# Values estimated by a neural network for materials that may not exist (not calculations)

EuTl2O4Cl (space group P4/mmm), at 300 K / ML-r²SCAN / frequency below which phonons contribute 50% of κ_L: 52.3 1/cm
SmYP₃Cl₃O₉ (space group P321), calculated at 300 K / ML-r²SCAN / frequency below which phonons contribute 50% of κ_L: 38.6 1/cm
Ag₂Fe(SO₄)₂ (space group P2₁/c), calculated at 300 K / ML-r2SCAN+U / frequency below which phonons contribute 50% of κ_L: 46.8 1/cm
In₂GaAs₃ (space group I4̄m2), calculated at 300 K / ML-r2SCAN+rVV10 / frequency below which phonons contribute 50% of κ_L: 38.0 1/cm
ordered CaZn₀.₅Cd₀.₅Te₂ (space group R3m), calculated at 300 K / ML-r2SCAN+rVV10 / frequency below which phonons contribute 50% of κ_L: 33.0 1/cm
BaSr₂Ge₃O₉ (space group P1̄), calculated at 300 K / ML-r²SCAN / frequency below which phonons contribute 50% of κ_L: 39.0 1/cm
SrP₃ (space group C2/m), calculated at 300 K / ML-r²SCAN / frequency below which phonons contribute 50% of κ_L: 49.8 1/cm
Na4K5(BO3)3 (space group C2/c), at 300 K / ML-r²SCAN / frequency below which phonons contribute 50% of κ_L: 49.6 1/cm
Sr₆(CrP₄O₁₆)(PO₄) (space group I4̄c2), calculated at 300 K / ML-r²SCAN / frequency below which phonons contribute 50% of κ_L: 51.4 1/cm
K₂Fe₃O₄ (space group P2/c), calculated at 300 K / ML-r²SCAN / frequency below which phonons contribute 50% of κ_L: 57.5 1/cm
Na₂MgZn₂Se₄ (space group C2/m), calculated at 300 K / ML-r2SCAN+rVV10 / frequency below which phonons contribute 50% of κ_L: 44.1 1/cm
CoIn₂Te₄ (space group Cm), calculated at 300 K / ML-r2SCAN+rVV10 / frequency below which phonons contribute 50% of κ_L: 28.3 1/cm
MgCoON (space group Cm), at 300 K / ML-r²SCAN / frequency below which phonons contribute 50% of κ_L: 85.4 1/cm
CoMnCr4S8 (space group F-43m), at 300 K / ML-r²SCAN / frequency below which phonons contribute 50% of κ_L: 59.7 1/cm
Zn₂Fe₄SnAsS₈ (space group P2₁/c), calculated at 300 K / ML-r²SCAN / frequency below which phonons contribute 50% of κ_L: 39.3 1/cm
Na₃BO₃ (space group Cmcm), calculated at 300 K / ML-r²SCAN / frequency below which phonons contribute 50% of κ_L: 85.8 1/cm
ZnRuTeO₆ (space group P4₂nm), calculated at 300 K / ML-r²SCAN / frequency below which phonons contribute 50% of κ_L: 82.5 1/cm
BaMg₂WN₄ (space group C2/c), calculated at 300 K / ML-r²SCAN / frequency below which phonons contribute 50% of κ_L: 45.2 1/cm
BeP₂ (space group C2/c), calculated at 300 K / ML-r²SCAN / frequency below which phonons contribute 50% of κ_L: 99 1/cm
Cu₆TaVSe₈ (space group P4̄m2), calculated at 300 K / ML-r²SCAN / frequency below which phonons contribute 50% of κ_L: 31.5 1/cm
MgAu2F8 (space group P-1), at 300 K / ML-r2SCAN+rVV10 / frequency below which phonons contribute 50% of κ_L: 37.9 1/cm
LaPdTe (space group P6₃/mmc), calculated at 300 K / ML-r²SCAN / frequency below which phonons contribute 50% of κ_L: 41.2 1/cm
NaCaO(OH) (space group P2₁), calculated at 300 K / ML-r2SCAN+rVV10 / frequency below which phonons contribute 50% of κ_L: 85.1 1/cm
Sr₃MgSi₂O₈ (space group C2/c), calculated at 300 K / ML-r²SCAN / frequency below which phonons contribute 50% of κ_L: 79.8 1/cm